Properties predicted by machine learning for known or invented materials (not calculations)

With ML-r²SCAN+rVV10, we obtain for RuSeF2 [P2_1/c] an E_f of -1.34 eV atom⁻¹. Calculations on thallium niobate (010) [P-1] (from the bulk band edges) with ML-DFT (r2SCAN) yield a valence band maximum below the vacuum level of 5.27 eV.